Every entry in this file is a machine-learned estimate of what the listed functional would return, not a calculated or measured result. Some random noise has been added.

For reference, the ML-HSE06 neutral complex binding energy for substitutional Mg on the Si site and Ga on the Si sublattice side by side in Si is about 0.5 eV.
The ML-HSE06 defect-pair binding energy (all species neutral, positive for attraction) for a complex of Mn at a site normally held by Si and one Ti atom in place of a host Si atom at nearest-neighbour separation in Si (Fd-3m) is about 1.3 eV.
If you need the neutral-pair binding energy for the 1NN complex of Al at a site normally held by Si with the Au_Ge substitutional defect in SiGe, ordered as zinc blende (the real alloy is random), ML-HSE06 gives 0.78 eV.
The trap binding energy (last interstitial only, all species neutral, positive if trapped) obtained with ML-HSE06 for silicon containing the Cr interstitial attached to the vacancy-dopant cluster InV is 1.9 eV.
Based on ML-HSE06, the pair binding energy (energy of the isolated neutral defects minus that of the neutral pair) for Ta occupying one Si site with Mn occupying one Ge site as its nearest neighbour in SiGe is estimated at 2.71 eV.
Q: What is the ML-HSE06 neutral binding energy (referenced to the two isolated neutral defects, positive if pairing is favoured) for Si with Li occupying one Si site sitting right next to one Ag atom in an interstitial position? A: 3.73 eV.
ML-HSE06 pairing energy (isolated neutral defects minus neutral pair, positive if bound) for the Hf-on-Ge substitution and a single F interstitial on neighbouring sites in SiGe, ordered as zinc blende (the real alloy is random): 1.5 eV.
Turning to Ba occupying one Si site paired with Re occupying one Si site at nearest-neighbour distance in silicon, the ML-HSE06 binding energy (energy released when two neutral defects form a neutral pair) amounts to 2.3 eV.
The ML-HSE06 result for the interstitial detachment energy (cost of moving the added interstitial far from the cluster, all species neutral) of the Ru interstitial added to the N4V complex in Si (Fd-3m) is 0.1 eV.
Method: ML-HSE06; property: pair dissociation energy (energy needed to split the neutral pair into isolated neutral defects); structure: a single N interstitial with a single P atom replacing Ge as its nearest neighbour in SiGe, ordered as zinc blende (the real alloy is random); value: about 1.8 eV.
The ML-HSE06 overall binding energy for a dopant-vacancy complex of composition BeZn2V in Si (Fd-3m) (remark: all defects neutral) is 5.3 eV.
Note on the Sc_Si substitutional defect and Ge at a site normally held by Si side by side in silicon: binding energy (energy released when two neutral defects form a neutral pair) with ML-HSE06 is about -0.1 eV.
In the ML-HSE06 description of H at an interstitial site added to the Se4V cluster in Si (remark: all defects neutral), the interstitial trapping energy is 1.4 eV.
The ML-HSE06 value of the pair dissociation energy (energy needed to split the neutral pair into isolated neutral defects) for one Ag atom in an interstitial position paired with a single In atom replacing Ge at nearest-neighbour distance in germanium is about 1.0 eV.
